Machine-learning estimates, not calculations

Task: estimate the ML-estimated HSE result for the (Si_Ga + C_i) complex in cubic GaAs (remark: shallow levels aren't counted).
Answer: transition level above valence band (+1/0) 0.68 eV

Q: What does ML-estimated HSE give for the (Al_C + Mn_i) complex in cubic C in Fd-3m?
A: The binding energy (positive if they attract) (Al_C(-1) + Mn_i(+2) → Al_C–Mn_i(+1)) is 3.21 eV.

Q: What does estimated HSE give for the complex formed by a vanadium dopant on a Si site and K at an interstitial site in 4H-SiC in P63mc?
A: The binding energy (positive if they attract) (vanadium_Si(+1) + K_i(+1) → vanadium_Si–K_i(+2)) is 0.03 eV.

Task: estimate the ML-r²SCAN result for interstitial F (F_i) diffusion in orthorhombic NiSi in Pnma.
Answer: migration barrier 0.55 eV